{"compound": "Ti2TaO2N", "space_group": "Amm2, #38", "method": "ML-r2SCAN", "bulk modulus [GPa]": 257}
{"compound": "ScAlSi3GeS10", "space_group": "P4/mcc, #124", "method": "ML-r2SCAN+rVV10", "bulk modulus [GPa]": 27.4}
{"compound": "CuNi6Pt12Rh16", "space_group": "P21/m, #11", "method": "ML-r2SCAN", "bulk modulus [GPa]": 253}
{"compound": "ScMgZnPd", "space_group": "F-43m", "method": "ML-r2SCAN", "bulk modulus [GPa]": 91}
{"compound": "GaInGeTe", "space_group": "Cc", "method": "ML-r2SCAN+rVV10", "bulk modulus [GPa]": 49.1}
{"compound": "Ba4Ag2P", "space_group": "P-3, #147", "method": "ML-r2SCAN", "bulk modulus [GPa]": 19.3}
{"compound": "Zr12Nb3Ga", "space_group": "P-1", "method": "ML-r2SCAN", "bulk modulus [GPa]": 102}
{"compound": "In3Fe5O12", "space_group": "Cmcm, #63", "method": "ML-r2SCAN+rVV10", "bulk modulus [GPa]": 186}